ML estimates (not simulated directly):

Task: estimate the ML-r²SCAN and r²SCAN+rVV10 result for Bi2HgSe4 [R-3m].
Answer: optical polarizability 38.2 Å³ per formula unit

Q: What does ML-DFT-HSE06 give for CoPO3F·3H2O [P-1, No. 2]?
A: The optical polarizability is 10.3 Å³ per formula unit.

Q: What does ML-DFT-HSE06 give for C9H13N5O5 [P21]?
A: The optical polarizability is 25.1 Å³ per formula unit.

Q: What does ML-DFT-HSE06 give for Na2SeO4 (sodium selenate) [R-3, No. 148]?
A: The optical polarizability is 7.1 Å³ per formula unit.

Task: estimate the ML-r²SCAN+U and HSE06 result for GdScHg3W4O18 [R3, No. 146].
Answer: optical polarizability 43.7 Å³ per formula unit

Q: What does ML-r²SCAN and r²SCAN+rVV10 give for KHoSe2 [R-3m, No. 166]?
A: The optical polarizability is 15.2 Å³ per formula unit.

Task: estimate the ML-r²SCAN+U and HSE06 result for ZnRh2O4 [Fd-3m].
Answer: optical polarizability 11.3 Å³ per formula unit

Task: estimate the ML-r²SCAN and r²SCAN+rVV10 result for MoW2O9 [Pc].
Answer: optical polarizability 23.7 Å³ per formula unit

Q: What does ML-DFT-r2SCAN give for Sr5ZnN4 [Pmmn, No. 59]?
A: The optical polarizability is 30.4 Å³ per formula unit.

Task: estimate the ML-DFT-HSE06 result for Na2Si(OH)6 [P-3, No. 147].
Answer: optical polarizability 8.9 Å³ per formula unit

Task: estimate the ML-DFT-HSE06 result for Cs2K3F5 [R3m, No. 160].
Answer: optical polarizability 14.3 Å³ per formula unit

Task: estimate the ML-DFT-HSE06 result for LaNbTeO5(TeO3) [Pca21, No. 29].
Answer: optical polarizability 21.6 Å³ per formula unit

Task: estimate the ML-DFT-HSE06 result for Cu2MgSiSe2S2 [Fmm2].
Answer: optical polarizability 24.2 Å³ per formula unit

Q: What does ML-DFT-r2SCAN give for BaCdTe2 [I4/mcm, No. 140]?
A: The optical polarizability is 22.3 Å³ per formula unit.

Q: What does ML-DFT-HSE06 give for CsBaAlSi2O7 [P21/m, No. 11]?
A: The optical polarizability is 16.1 Å³ per formula unit.

Q: What does ML-DFT-HSE06 give for NiCeF6 [R-3, No. 148]?
A: The optical polarizability is 9.6 Å³ per formula unit.

Q: What does ML-r²SCAN and PBEsol give for KCe2CuS4 [Cmcm, No. 63]?
A: The optical polarizability is 31.5 Å³ per formula unit.

Q: What does ML-DFT-HSE06 give for Ba3Lu2TeO9 [P63mc]?
A: The optical polarizability is 26.0 Å³ per formula unit.

Q: What does ML-DFT-HSE06 give for VFe2GeF8 [P-1, No. 2]?
A: The optical polarizability is 15.7 Å³ per formula unit.

Task: estimate the ML-r²SCAN and r²SCAN+rVV10 result for CdC2O2N2H6Cl2 [P-1].
Answer: optical polarizability 15.1 Å³ per formula unit

Q: What does ML-DFT-HSE06 give for Cs2Li2SiO4 [P-1, No. 2]?
A: The optical polarizability is 12.9 Å³ per formula unit.

Task: estimate the ML-DFT-HSE06 result for CsAlO2 (cesium aluminate) [Fd-3m, No. 227].
Answer: optical polarizability 6.53 Å³ per formula unit

Task: estimate the ML-DFT-HSE06 result for Cs2AgF8 [C2/m].
Answer: optical polarizability 18.0 Å³ per formula unit

Task: estimate the ML-r²SCAN+rVV10 and HSE06 result for Na2Pb3Br8 [R-3m].
Answer: optical polarizability 48.5 Å³ per formula unit

Task: estimate the ML-DFT-HSE06 result for Mn3Bi7O13At [P2/c, No. 13].
Answer: optical polarizability 59.3 Å³ per formula unit

Task: estimate the ML-DFT-HSE06 result for In2(CN2)3 [R-3c, No. 167].
Answer: optical polarizability 17.4 Å³ per formula unit

Q: What does ML-DFT-r2SCAN give for Mg2HgSnS4 [Pmn21, No. 31]?
A: The optical polarizability is 29.9 Å³ per formula unit.

Task: estimate the ML-r²SCAN+U and HSE06 result for GdReMoO6 [P42nm, No. 102].
Answer: optical polarizability 16.4 Å³ per formula unit

Task: estimate the ML-DFT-HSE06 result for Cs3ZnCl5 [I4/mcm, No. 140].
Answer: optical polarizability 24.6 Å³ per formula unit

Task: estimate the ML-DFT-HSE06 result for Sr3Ga2P4 [Pnma, No. 62].
Answer: optical polarizability 37.5 Å³ per formula unit

Q: What does ML-DFT-HSE06 give for Cu(PF6)F [Imma, No. 74]?
A: The optical polarizability is 6.61 Å³ per formula unit.

Q: What does ML-PBEsol+U give for SrCoF4 [Cc, No. 9]?
A: The optical polarizability is 6.51 Å³ per formula unit.